Calculated results with some random noise added

Compound; Symmetry; System; Method; Remark; Result
alpha-GaN; -; C_{N}–As_{N} complex; approximate HSE06 hybrid DFT; -; Eb (Fermi level in the middle of the gap, > 0 is attractive) 0.01 eV
HfO4Zr; Pc, no. 7; Si_{Hf}–C_{O} complex, ordered alloy phase; approximate HSE06 hybrid DFT; -; Eb (C_{O}^{2-} + Si_{Hf}^{0} → (C_{O}-Si_{Hf})^{2-}, > 0 is attractive) 1.23 eV
rutile GeO2; P4_2/mnm, no. 136; H_{i}–As_{Ge} complex; approximate HSE06 hybrid DFT; -; Eb (neutral defects, > 0 is attractive) 0.72 eV
monoclinic HfO2; P2_1/c, no. 14; Sc_{Hf}–Ca_{Hf} complex; approximate HSE06 hybrid DFT; "the host may rearrange around Ca_Hf–Sc_Hf(0); the host may rearrange around Ca_Hf(0)"; Eb (neutral defects, > 0 is attractive) 0.68 eV
tungstenite (S2W); P6_3/mmc, no. 194; v_{S}–Cl_{S} complex; approximate HSE06 hybrid DFT; -; Eb (Cl_{S}^{+} + v_{S}^{0} → (Cl_{S}-v_{S})^{+}, > 0 is attractive) 0.22 eV
2H-AlN; -; Li_{Al}–Ca_{Al} complex; approximate HSE06 hybrid DFT; -; Eb (Ca_{Al}^{0} + Li_{Al}^{0} → (Ca_{Al}-Li_{Al})^{0}, > 0 is attractive) 1.1 eV
diamond cubic Si; -; Ni_{i}–Se_{Si} complex; approximate HSE06 hybrid DFT; -; Eb (neutral defects, > 0 is attractive) 0.6 eV
θ-Al2O3; -; v_{Al}–N_{O} complex; approximate HSE06 hybrid DFT; "N_O–v_Al(-4) may not be converged; N_O–v_Al can rearrange into a lower defect; v_Al(-3) may not be converged"; Eb (N_{O}^{-} + v_{Al}^{3-} → (N_{O}-v_{Al})^{4-}, > 0 is attractive) -1.28 eV
ZB AsGa; -; v_{As}–Zn_{Ga} complex; approximate HSE06 hybrid DFT; v_As can rearrange into a lower defect; Eb (Fermi level in the middle of the gap, > 0 is attractive) 0.8 eV
4H-CSi; -; Cl_{C}–C_{Si} complex; approximate HSE06 hybrid DFT; C_Si–Cl_C can rearrange into a lower defect; Eb (neutral defects, > 0 is attractive) 1.93 eV
MgO; Fm-3m; Li on Mg's site next to a vacancy of O; approximate HSE06 hybrid DFT; -; Eb (Fermi level at the conduction band minimum, > 0 is attractive) -0.28 eV
diamond-cubic Ge; Fd-3m; Bi on Ge's site next to Si on Ge's site; approximate HSE06 hybrid DFT; -; Eb (Fermi level at the valence band maximum, > 0 is attractive) -0.1 eV
rhombohedral AlLaO3; -; v_{La}–Sr_{La} complex; approximate HSE06 hybrid DFT; -; Eb (Sr_{La}^{-} + v_{La}^{3-} → (Sr_{La}-v_{La})^{4-}, > 0 is attractive) -0.37 eV
monoclinic O2Zr; -; O_{i}–Cl_{O} complex; approximate HSE06 hybrid DFT; Cl_O–O_i(0) has rearranged away from the named sites; Eb (neutral defects, > 0 is attractive) 2.98 eV
zinc-blende InP; F-43m, no. 216; Si_{In}–Be_{In} complex; approximate HSE06 hybrid DFT; -; Eb (Fermi level in the middle of the gap, > 0 is attractive) 0.04 eV
beta-Ga2O3; C2/m; Al on Ga's site next to Li on Ga's site; approximate HSE06 hybrid DFT; -; Eb (Al_{Ga}^{0} + Li_{Ga}^{2-} → (Al_{Ga}-Li_{Ga})^{2-}, > 0 is attractive) -0.12 eV
α-quartz O2Si; -; H_{i}–Ge_{Si} complex; approximate HSE06 hybrid DFT; -; Eb (neutral defects, > 0 is attractive) 0.6 eV
3C-GaP; -; v_{Ga}–Si_{Ga} complex; approximate HSE06 hybrid DFT; "Si_Ga–v_Ga can rearrange into a lower defect; v_Ga can rearrange into a lower defect"; Eb (Fermi level at the valence band maximum, > 0 is attractive) -0.01 eV
GaInO4Zn; P2/m, no. 10; v_{In}–Li_{Zn} complex, ordered alloy phase; approximate HSE06 hybrid DFT; "Li_Zn–v_In(+1) can rearrange into a lower defect; the host may rearrange around Li_Zn–v_In(+1); a lower state of Li_Zn–v_In(+1) may be missing; Li_Zn–v_In can rearrange into a lower defect; the host may rearrange around v_In(0)"; Eb (Li_{Zn}^{+} + v_{In}^{0} → (Li_{Zn}-v_{In})^{+}, > 0 is attractive) 1.14 eV
zinc-blende BN; -; v_{N}–v_{B} complex; approximate HSE06 hybrid DFT; "v_B(-3) may not be converged; v_N can rearrange into a lower defect"; Eb (v_{B}^{3-} + v_{N}^{+} → (v_{B}-v_{N})^{2-}, > 0 is attractive) 3.97 eV
wurtzite ZnO; P63mc; Al on Zn's site next to a vacancy of Zn; approximate HSE06 hybrid DFT; -; Eb (Al_{Zn}^{+} + v_{Zn}^{-} → (Al_{Zn}-v_{Zn})^{0}, > 0 is attractive) 0.86 eV